Ni(001)/LiTaO3(10−10) (lithium niobate type) by ML-r2SCAN+rVV10 with HSE06 band edges => electron barrier 1.47 eV
magnesium scandium oxide MgSc2O4 (P21, no. 4) by ML-r²SCAN => mean electron mass 1.72 electron masses
Pa6TaMn2Co15B6 (P-43m, no. 215) by ML-r2SCAN, quasi-harmonic to first order => mean linear thermal expansion at 300 K by r2SCAN 8.8 10⁻⁶/K
Ni9H4OsO14 (Ama2, no. 40), (211) surface, from the bulk band edges by ML-HSE06 => ionization potential 5.45 eV
NaIn3Sb2Te2 (P-4m2, no. 115) by ML-r2SCAN+rVV10 => bulk modulus 34.0 GPa
non-crystalline Sn–In–Zn–Hf–O (18.3 at.% Sn, 11.7 at.% In, 4 at.% Zn, 2.6 at.% Hf and 63.4 at.% O) by ML-r2SCAN+rVV10 (remark: a learned potential made the glass) => Young's modulus 121 GPa
hafnium chromium boride HfCrB2 (P63/mmc, no. 194), (10-10) surface by ML-r²SCAN => work function 4.07 eV
gallium sulfide GaS (P63/mmc, no. 194), interstitial hydrogen (H_i) by an ML model of the study of a defect (r2SCAN+rVV10, against HSE06's band edges) (remark: further charges may be stable) => defect's formation energy in mid-gap, under the growth that favours it 1.92 eV
non-crystalline SiSbSe (atomic ratio Si:Sb:Se = 14:51:35) by ML-r²SCAN (remark: a learned potential made the glass) => static dielectric constant 22.7
Ba(110) on LiTaO3(10−10) (lithium niobate structure) by ML-r2SCAN+rVV10 (remark: this method failed a lab check) => work of separation 1.32 J/m²
non-crystalline La–Al–Hf–O (29.9 at.% La, 5.9 at.% Al, 3.5 at.% Hf and 60.7 at.% O) by ML-r²SCAN (remark: a learned potential made the glass) => static dielectric constant 23.7
SiCBr3F3 (P21/c, no. 14), (100) surface by ML-r²SCAN => ionization potential 7.56 eV
Ga0.3125In0.6875As/Hg0.125Zn0.375Mg0.5Se interface, strained to InP (001) by ML-HSE06 + SOC (remark: this method failed a lab check) => electron barrier from the first layer into the second 0.65 eV
BeMoOF4 (P4/n) by ML-HSE06 => predicted band gap 2.09 eV
non-crystalline W–Zr–O–N (26.9 at.% W, 3.3 at.% Zr, 34.9 at.% O and 34.9 at.% N) by ML-r²SCAN (remark: a learned potential made the glass) => static dielectric constant 19.3
barium nickel arsenide BaNiAs2 (Fmm2, no. 42), (010) surface by an ML model of the study of adsorption in HSE06 (starting from r2SCAN's structures) => adsorption energy of H by HSE06 -0.21 eV
intermetallic Ga3CoIrPt3 (P2/m, no. 10) by ML-PBEsol => resistivity at 300 K 16.9 μΩ cm
C4H13Cl2N5O2 (C2/c, no. 15) by ML-r2SCAN+rVV10 => hole mass 8.5 m_e
barium magnesium tungsten selenide Ba2MgWSe6 (Fm-3m, no. 225), magnesium on the barium site (MgBa) by ML-DD-RSH-CAM (remark: further charges may be stable) => transition level above valence band (+1/0) 0.10 eV
Ca2Co3Ir2B4 (F-43m) by ML-r²SCAN => bulk modulus 171 GPa
non-crystalline TiGeTe (atomic ratio Ti:Ge:Te = 19:51:30) by ML-r²SCAN (remark: a learned potential made the glass) => static dielectric constant 25.0
AlN(10-10) [P63mc] grown on CdTe(110) [F-43m] by ML-r2SCAN+rVV10 (remark: this method failed a lab check) => work of separation 0.76 J/m²
Ca3CuGeO6 (C2/c, no. 15), (010) surface by ML-r²SCAN => surface energy 1.03 J/m²
iron cobalt silicide FeCoSi (Pnma, no. 62), (100) surface by ML-r²SCAN => work function 4.23 eV
Mg3Tl on amorphous Al2O3 with 7 O/nm² between them by ML-r²SCAN (remark: a learned potential made the glass) => unrelaxed work of separation 3.06 J/m²
Co2P/SiGe(001) Schottky junction by ML-r2SCAN with HSE06 band edges (remark: this method failed a lab check) => electron barrier 0.69 eV
Hf3Sc8Zn5Co3Ir3 (P4mm, no. 99) by ML-r²SCAN => energy of formation -0.55 eV per atom
Pd2AuH2 (F-43m) by ML-r²SCAN => energy of formation -0.03 eV per atom
CdTe(100) [F-43m] with an Ag2BaGeS4(001) [I-42m] overlayer by ML-r2SCAN+rVV10 with HSE06 band edges => valence offset (film less substrate) -0.15 eV
Y16B15RhS48 (P-1, no. 2) by ML-r2SCAN0 => predicted band gap 3.14 eV
strontium beryllium zinc telluride Sr12BeZn2Te15 (R-3m, no. 166), (10-110) surface, from the bulk band edges by ML-r2SCAN+rVV10 => ionization potential 4.65 eV
Pb2SeO (R-3m), temperature: 300 by ML-r2SCAN+rVV10 => mean lattice thermal conductivity with one isotope of each element at 300 K by the Boltzmann equation in r2SCAN 1.20 W/(m K)